compound; space group; case; theory; remark; result
NaPrMo₂O₈; P4/nnc, #126; -; ML-r²SCAN; without LO-TO splitting; maximum zone-center phonon frequency (no LO-TO splitting) 947 cm^-1
(1 0 1)-oriented ordered Ta₁.₅Nb₀.₅Mo surface; P4/mmm, #123; -; ML-r²SCAN; -; work function 3.94 eV
CaAl₂P₂Te; R3m, #160; temperature: 300; ML-r²SCAN; -; lattice contribution to the thermal conductivity at 300 K (directional average, single isotope per element, r2SCAN + BTE) 11.4 W/mK
Cu₄Au₄Zn; I4/mmm, #139; -; ML-r²SCAN; -; plasma frequency 7.66 eV
Hg₀.₂₅Zn₀.₇₅S₀.₅₆₂₅Se₀.₄₃₇₅/zinc selenide, coherently strained to (001)-oriented Zn₀.₃₇₅Mg₀.₆₂₅S; -; -; ML-HSE06+SOC; this method failed a lab check; CBM of ZnSe relative to Hg₀.₂₅Zn₀.₇₅S₀.₅₆₂₅Se₀.₄₃₇₅ 0.60 eV
amorphous silica with a largely disordered AlBe metal gate; -; -; ML-r²SCAN; "a learned potential made the glass; this method failed a lab check"; WF_eff 3.81 eV
ZnₓCd₁₋ₓSe (x = 0.5)/In₀.₉₃₇₅Al₀.₀₆₂₅As₀.₅P₀.₅, coherently strained to (001)-oriented InP; -; -; ML-HSE06+SOC; this method failed a lab check; CBM of In₀.₉₃₇₅Al₀.₀₆₂₅As₀.₅P₀.₅ relative to Zn₀.₅Cd₀.₅Se -0.11 eV
film of hafnium nitride (100) on praseodymium oxybromide (001); -; -; ML-r2SCAN+rVV10; this method failed a lab check; ideal work of separation 0.49 J m-2
Si₀.₆₇Al₀.₂₂Sr₀.₁₁Ox glass; -; -; an ML model of a learned potential; -; mass density 2.56 g/cm^3
KS; Pnnm, #58; S hopping between interstitial positions, path: the easiest; ML-HSE06 on a learned potential's paths; -; activation energy for migration 0.67 eV
(11-21)-oriented YAgIn surface; P-62m, #189; -; ML-r²SCAN; -; γ_surf 1.07 J m-2
(2 2 -1)-oriented YIrF₇ surface; P2₁/c, #14; -; ML-r²SCAN; -; γ_surf 0.57 J m-2